Neural-network predictions for materials that may not exist:

triclinic Mg₄Tl₂Se₃F₂₂ [P1̄, No. 2] by ML-r2SCAN with spin–orbit coupling → hole-band spin splitting 0.00 meV
ZnS4 [P41212] by ML-r2SCAN with spin–orbit coupling → hole-band spin splitting 3.41 meV
monoclinic CaTcO₄Br [C2/m, No. 12] by ML-r2SCAN with spin–orbit coupling → hole-band spin splitting 0.00 meV
orthorhombic K₃In₁₆OsO₂₈ [Cmcm, No. 63] by ML-r2SCAN with spin–orbit coupling → hole-band spin splitting 0.00 meV
cubic Fr₂RbBiBr₆ [Fm3̄m, No. 225] by ML-r2SCAN with spin–orbit coupling → hole-band spin splitting 0.00 meV
triclinic C₈H₁₆Zn₂S₄ [P1̄, No. 2] by ML-r2SCAN with spin–orbit coupling → hole-band spin splitting 0.00 meV
rhombohedral HfSn₆PtO₁₆ [R3, No. 146] by ML-r2SCAN with spin–orbit coupling → hole-band spin splitting 9.78 meV
triclinic Hf₃Si₆H₃N₁₁ [P1̄, No. 2] by ML-r2SCAN with spin–orbit coupling → hole-band spin splitting 0.00 meV
monoclinic CsSr₄YAs₄ [P2₁/m, No. 11] by ML-r2SCAN with spin–orbit coupling → hole-band spin splitting 0.00 meV
Cs3K3In2Rh2Br18 [R-3c] by ML-r2SCAN with spin–orbit coupling → hole-band spin splitting 0.00 meV
monoclinic K₄TiSe₄ [P2₁/c, No. 14] by ML-r2SCAN with spin–orbit coupling → hole-band spin splitting 0.00 meV
monoclinic C₁₀H₈HgI₂N₂S₂ [C2/c, No. 15] by ML-r2SCAN with spin–orbit coupling → hole-band spin splitting 0.00 meV
orthorhombic PO₂(OH) [Fdd2, No. 43] by ML-r2SCAN with spin–orbit coupling → hole-band spin splitting 0.02 meV
cubic CsPaO₃ [Pm3̄m, No. 221] by ML-r2SCAN with spin–orbit coupling → hole-band spin splitting 0.00 meV
ZnTc2O8 [P-3m1] by ML-r2SCAN with spin–orbit coupling → hole-band spin splitting 0.00 meV
tetragonal K₆Rb₄Tl₄Ge₃Br₂₀ [I4mm, No. 107] by ML-r2SCAN with spin–orbit coupling → hole-band spin splitting 0.00 meV